Al₆NiB₂Sb₂ (P6̄2m, hexagonal) by ML-r²SCAN => Drude plasma energy ħΩ_p 4.2 eV
intermetallic HoScMnOs₃(011̄5) slab (R3m, rhombohedral) by ML-r²SCAN => surface energy σ 2.2 J/m2
Y dissolved in Al at 650 K by ML-r²SCAN => GB segregation free energy -0.9 eV
barium aluminum arsenide Ba₃Al₃As₅ (R3̄c, rhombohedral), C_As by ML-HSE06 (remark: further charges may be stable) => charge-state transition level (0/1+) referenced to the VBM 0.1 eV
CaAg2SiTe4 (I-42m) by ML-r²SCAN+rVV10 => bulk modulus 39 GPa
Pa3̄ palladium diantimonide (110) contact to I4/mcm potassium azide (001) by ML-r²SCAN+rVV10 with HSE06 band edges (remark: this method failed a lab check) => φBn 3.2 eV
Ge₀.₂₅Si₀.₇₅/Ge₀.₆₂₅Si₀.₃₇₅ heterostructure on Si(001) by ML-HSE06 with spin–orbit coupling (remark: this method failed a lab check) => conduction band offset ΔEc (positive if lower in Si₀.₇₅Ge₀.₂₅) 0.1 eV
CaGa₂TeO₆ (C2/c, monoclinic), Ca_Te, at the defect's most favorable μ limit by ML-r²SCAN with HSE06 band edges (remark: further charges may be stable) => defect formation energy at mid-gap 1.5 eV